# Predictions of a model fitted to DFT for possibly hypothetical materials (not simulated directly)

compound	symmetry	case	functional	remark	result
monoclinic O9 P2 Te2	Cc, #9	I on the O site, under the most favorable growth conditions for the defect	ML-r²SCAN with HSE06 band edges	further charges may be stable	defect formation enthalpy with the Fermi energy at midgap 2.7 eV
tetragonal sodium calcium osmium nitride Na2CaOsN4	I-42m, #121	S on the N site	ML-DFT-HSE06	further charges may be stable	(+1/0) CTL above the VBM 1.7 eV